Machine-learning estimates, not calculations

Cmcm YGe$_{3}$(010) covered by I4/mcm Co$_{2}$B(101) by ML-predicted r2SCAN+rVV10 => work of separation 3.7 J/m2
P6$_{3}$/mmc Co(0001) covered by Pm$\bar{3}$m TmAu(110) by ML-predicted r2SCAN+rVV10 => work of separation 3.3 J/m2
I4/mmm WSi2(101) on Fm-3m K2Se(110) by ML-predicted r2SCAN+rVV10 (remark: this method failed a lab check: work of separation) => work of separation 0.8 J/m2
Fm-3m YSe(100) on F-43m AlSb(110) by ML-predicted r2SCAN+rVV10 (remark: this method failed a lab check: work of separation) => work of separation 0.8 J/m2
I4$_{1}$/amd Sn(101) covered by Fm$\bar{3}$m Pt(111) by ML-predicted r2SCAN+rVV10 => work of separation 3.3 J/m2
Fm$\bar{3}$m RbBr(110) covered by Fd$\bar{3}$m Si(110) by ML-predicted r2SCAN+rVV10 => work of separation 0.4 J/m2
Fm$\bar{3}$m Li$_{2}$Te(110) covered by F$\bar{4}$3m BP(110) by ML-predicted r2SCAN+rVV10 => work of separation 0.8 J/m2
Fm$\bar{3}$m Al(111) covered by Pnma SrRuO$_{3}$(100) by ML-predicted r2SCAN+rVV10 => work of separation 2.5 J/m2
Im$\bar{3}$m Li(100) covered by P$\bar{6}$m2 WN(0001) by ML-predicted r2SCAN+rVV10 => work of separation 4.2 J/m2
Fe(110) on KTaO3(110) (cubic perovskite structure) by ML-predicted r2SCAN+rVV10 (remark: this method failed a lab check: a work of adhesion's change between two substrates) => work of separation 1.2 J/m2
P21/c MoO2(100) on Fm-3m Rh(111) by ML-predicted r2SCAN+rVV10 => work of separation 2.4 J/m2
Pa-3 PdAs2(110) on R-3m RbLuS2(10-14) by ML-predicted r2SCAN+rVV10 (remark: this method failed a lab check: work of separation) => work of separation 0.6 J/m2
Fm$\bar{3}$m Li$_{2}$Se(111) covered by P6$_{3}$/mmc CuS(0001) by ML-predicted r2SCAN+rVV10 (remark: this method failed a lab check: work of separation) => work of separation 0.7 J/m2
Fm-3m PrH2(110) on P-3m1 CaCd2As2(0001) by ML-predicted r2SCAN+rVV10 (remark: this method failed a lab check: work of separation) => work of separation 1.2 J/m2
P6$_{3}$/mmc WSe$_{2}$(0001) covered by P6$_{3}$/mcm Zr$_{5}$Al$_{3}$C(10$\bar{1}$0) by ML-predicted r2SCAN+rVV10 (remark: this method failed a lab check: work of separation) => work of separation 0.8 J/m2
I4/mcm RbN$_{3}$(001) covered by Fd$\bar{3}$m SrPd$_{2}$(100) by ML-predicted r2SCAN+rVV10 (remark: this method failed a lab check: work of separation) => work of separation 0.7 J/m2